# Predictions of a model fitted to DFT for materials that may not exist (not calculations)

ML-hybrid DFT (HSE06) predicts that Ta on Ga's site in Zn2GaTaO6 (space group I4/m) (remark: further charges may be stable) has a transition level above valence band (0/-1) of 4.63 eV.

ML-DFT (r2SCAN) gives monoclinic Te2Ru4Ga (space group C2/m, monoclinic) a plasma frequency of 3.03 eV.

ML-r2SCAN+rVV10 with HSE06 band edges gives a cubic Mg2Ge (110)/orthorhombic BaCu2Se2 (100) stack a valence offset (film less substrate) of 0.87 eV.

ML-hybrid DFT (HSE06) gives antisite sulfur on the gallium sublattice in orthorhombic Ga5N3S3 (space group Pmm2, orthorhombic) (remark: further charges may be stable) a transition level above valence band (+1/0) of 0.69 eV.

ML-r2SCAN+rVV10 with HSE06 band edges predicts that a cubic TaC (100) contact to trigonal Te (10-10), fit 2 (remark: this method failed a lab check) has an electron barrier of 0.27 eV.

ML-r2SCAN+rVV10 gives hexagonal WS2 (0001) grown on trigonal La2O3 (0001) (remark: this method failed a lab check) a work of separation of 0.38 J/m².

ML-r2SCAN+rVV10 with HSE06 band edges predicts that an orthorhombic SrH2 (100)/tetragonal SrO2 (001) stack has a valence offset (film less substrate) of 0.93 eV.

ML-DFT (r2SCAN) predicts that orthorhombic Cu2Ba3O5(210) surface (space group P222_1, orthorhombic) has a surface energy of 0.76 J/m2.

ML-r2SCAN with HSE06's shift predicts that Ca0.41Si0.38Mg0.21O0.592N0.525 glass (remark: a learned potential made the glass; this method failed a lab check) has a predicted Tauc gap of 4.15 eV.

ML-r2SCAN+U predicts that orthorhombic CoNiMg14O16 (space group Pmmm, orthorhombic) has a hole mass of 8.4 m_e.

ML-r2SCAN+U predicts that Ni2InSnO6 (space group P1) (remark: without LO-TO splitting) has a top optical phonon of 648 cm-1.

ML-DFT (r2SCAN) predicts that 56ZrO2–44SiO2 glass (mol%) (remark: a learned potential made the glass) has a static dielectric constant of 12.2.